Learned estimates of DFT results for known or invented materials (not simulated directly).

ML-r²SCAN+rVV10 with HSE06 band edges predicts that the Mo(110)/orthorhombic perovskite-structured LaInO3(010) interface has an electron barrier of 1.1 eV.
ML-r²SCAN+rVV10 with HSE06 band edges predicts that the Ta(110)/scheelite-structured CaWO4(112) interface has an electron barrier of 1.1 eV.